Surrogate-model predictions for known or invented materials (not first-principles results):

Within ML-r2SCAN+rVV10 with HSE06 band edges, F-43m ZnSe(111)A on P-421m BaS3(101) is found to have a valence-band edge of ZnSe above that of BaS3 of 0.38 eV.